Estimated by a model fitted to DFT

| Formula | Method | Remark | Work of separation [J/m²] |
|---|---|---|---|
| Ni3P (100) on a BaHCl (001) substrate | ML-estimated r2SCAN+rVV10 | this method failed a lab check: work of separation | 0.8 |
| Nb2AlC (0001) on an YRh2 (100) substrate | ML-estimated r2SCAN+rVV10 | - | 4.4 |
| Re (0001) on a Nb4N5 (001) substrate | ML-estimated r2SCAN+rVV10 | - | 2.7 |
| MnBi (10-10) on a TbTe (100) substrate | ML-estimated r2SCAN+rVV10 | - | 0.8 |
| I-42m Ag2BaGeS4(110) on P-3m1 Li2CeP2(0001) | ML-estimated r2SCAN+rVV10 | - | 0.8 |
| Ta2Te3 (20-1) on a Ti3B4 (001) substrate | ML-estimated r2SCAN+rVV10 | - | 1.4 |
| ThSe (100) on a BiCuS2 (001) substrate | ML-estimated r2SCAN+rVV10 | this method failed a lab check: work of separation | 2 |
| P43212 Cu2S(101) on I4/mmm K2MgH4(001) | ML-estimated r2SCAN+rVV10 | - | 0.6 |